# Properties predicted by machine learning for materials that may not exist (not simulated directly)

We ran ML-DFT-r2SCAN on InPd5Mn2 (221) [#123] and found that its surface energy per unit area is 1.55 J/m².

We ran ML-DFT-r2SCAN on ZnMg2BaGe (103) [#107] and found that its surface energy per unit area is 0.74 J/m².